{"compound": "amorphous silicon zirconium yttrium oxynitride (Si0.55Zr0.3Y0.15O0.845N0.72)", "method": "ML-r²SCAN", "remark": "a learned potential made the glass", "dielectric constant κ (static)": 14.3}
{"compound": "amorphous Al49Ni20Hf18Ti13 oxide", "method": "ML-r²SCAN", "remark": "a learned potential made the glass", "dielectric constant κ (static)": 13.5}
{"compound": "amorphous Zn48Al26In26 oxide", "method": "ML-r²SCAN", "remark": "a learned potential made the glass", "dielectric constant κ (static)": 12.4}
{"compound": "amorphous Hf0.72Ti0.2Y0.08Ox", "method": "ML-r²SCAN", "remark": "a learned potential made the glass", "dielectric constant κ (static)": 20.8}
{"compound": "amorphous GeSiNH (atomic ratio Ge:Si:N:H = 37:33:13:17, density 1.949 g/cm³)", "method": "ML-r²SCAN", "remark": "a learned potential made the glass", "dielectric constant κ (static)": 13.7}
{"compound": "amorphous Al0.62Hf0.22Zr0.11Sr0.05Ox", "method": "ML-r²SCAN", "remark": "a learned potential made the glass", "dielectric constant κ (static)": 12.6}
{"compound": "amorphous SiCNH (atomic ratio Si:C:N:H = 20:17:10:53, density 2.254 g/cm³)", "method": "ML-r²SCAN", "remark": "a learned potential made the glass", "dielectric constant κ (static)": 6.29}
{"compound": "amorphous Ta0.65Ti0.35Ox", "method": "ML-r²SCAN", "remark": "a learned potential made the glass", "dielectric constant κ (static)": 22.1}
{"compound": "amorphous SiWOx (Si:W = 84:16)", "method": "ML-r²SCAN", "remark": "a learned potential made the glass", "dielectric constant κ (static)": 4.55}
{"compound": "amorphous C38B30N25Cr7 at 2.987 g/cm³", "method": "ML-r²SCAN", "remark": "a learned potential made the glass", "dielectric constant κ (static)": 10.8}
{"compound": "amorphous Ta43Al40Hf17 oxide", "method": "ML-r²SCAN", "remark": "a learned potential made the glass", "dielectric constant κ (static)": 14.0}
{"compound": "amorphous Ge–As–Se (18 at.% Ge, 22 at.% As and 60 at.% Se)", "method": "ML-r²SCAN", "remark": "a learned potential made the glass", "dielectric constant κ (static)": 9.3}
{"compound": "amorphous silicon bismuth oxynitride (Si0.74Bi0.26O1.552N0.212)", "method": "ML-r²SCAN", "remark": "a learned potential made the glass", "dielectric constant κ (static)": 7.9}
{"compound": "amorphous Si39Zr34Ta27 oxide", "method": "ML-r²SCAN", "remark": "a learned potential made the glass", "dielectric constant κ (static)": 11.5}
{"compound": "amorphous La0.54Ge0.18Ti0.15Nb0.13Ox", "method": "ML-r²SCAN", "remark": "a learned potential made the glass", "dielectric constant κ (static)": 20.9}
{"compound": "amorphous Si64La20B16 oxynitride with 11% N", "method": "ML-r²SCAN", "remark": "a learned potential made the glass", "dielectric constant κ (static)": 8.0}
{"compound": "amorphous Ta0.69Zr0.2Sc0.11Ox", "method": "ML-r²SCAN", "remark": "a learned potential made the glass", "dielectric constant κ (static)": 19.7}
{"compound": "amorphous Al0.67Si0.19Y0.14Ox", "method": "ML-r²SCAN", "remark": "a learned potential made the glass", "dielectric constant κ (static)": 8.8}
{"compound": "amorphous Zn41Sn26Ga20Al13 oxide", "method": "ML-r²SCAN", "remark": "a learned potential made the glass", "dielectric constant κ (static)": 12.9}
{"compound": "amorphous Zr56Ti28La16 oxide", "method": "ML-r²SCAN", "remark": "a learned potential made the glass", "dielectric constant κ (static)": 24.9}
{"compound": "amorphous InPGaOx (In:P:Ga = 79:16:5)", "method": "ML-r²SCAN", "remark": "a learned potential made the glass", "dielectric constant κ (static)": 14.1}
{"compound": "amorphous Ta42Bi34In24 oxide", "method": "ML-r²SCAN", "remark": "a learned potential made the glass", "dielectric constant κ (static)": 22.3}
{"compound": "amorphous Ge–As–Se (22 at.% Ge, 13 at.% As and 65 at.% Se)", "method": "ML-r²SCAN", "remark": "a learned potential made the glass", "dielectric constant κ (static)": 8.6}
{"compound": "amorphous bismuth aluminum calcium oxynitride (Bi0.79Al0.15Ca0.06O0.66N0.54)", "method": "ML-r²SCAN", "remark": "a learned potential made the glass", "dielectric constant κ (static)": 24.8}